Ti-Ta-Hf amorphous alloy (20 at.% Ta and 18 at.% Hf, balance Ti); ML-DFT (r2SCAN) (remark: a learned potential made the glass; the modulus is about 15% above a fully relaxed glass's); Young modulus 89 GPa
a-B0.375C0.625:H (12 at.% H, ρ = 2.823 g/cm³); ML-r²SCAN+rVV10 (remark: a learned potential made the glass); Young modulus 512 GPa
YCu2ScTe2S2 (P3m1), Cu vacancy; an ML model of the study of a defect (r²SCAN, against HSE06's band edges) (remark: further charges may be stable); formation energy of the defect with the Fermi level at mid-gap, under growth conditions that favour it -0.3 eV
amorphous SiO2/HfO2 stack with an oxide layer whose cations are 50% calcium and 50% zirconium; ML-DFT (r2SCAN) (remark: a learned potential made the glass; this method failed a lab check; the HfO2 is largely crystalline); threshold voltage shift -0.49 V
crystalline Zr3ScC4 on a-ZrO2, with 4.5 interfacial O atoms per nm²; ML-DFT (r2SCAN) (remark: a learned potential made the glass; this method failed a lab check); effective metal work function 3.6 eV
orthorhombic Mg5Pt2Bi2 (Cmce, No. 64); ML-DFT (r2SCAN); Drude plasma frequency 3.8 eV
NiWO4(120) with a cubic C(111) overlayer, lattice match 2; ML-r²SCAN+rVV10 with HSE06 band edges; valence band offset of the film with respect to the substrate 1.0 eV
triclinic C18H20Al2S2 (P-1, No. 2); ML-r²SCAN+rVV10; hole effective mass 5 m_0
(113)-oriented orthorhombic Sc4GaSnN surface (Cmcm, No. 63); an ML model of the study of adsorption in HSE06 (starting from r²SCAN's structures); energy of adsorption of OH from the Heyd–Scuseria–Ernzerhof (HSE06) functional -2.5 eV
YN(100) with a tetragonal ZrO2(100) overlayer; ML-r²SCAN+rVV10 with HSE06 band edges; valence band offset of the film with respect to the substrate -2.4 eV
Rb4Cu6O5 (P-62c); ML-r²SCAN+U; rigidity modulus 9 GPa
orthorhombic Ba3MoAu3 (Fddd, No. 70); ML-r²SCAN+rVV10; formation energy -0.4 eV/atom